Task: estimate the ML-HSE06 result for C7H7NO4S [No. 14] (remark: without LO-TO splitting).
Answer: highest optical phonon frequency at Γ 3360 cm⁻¹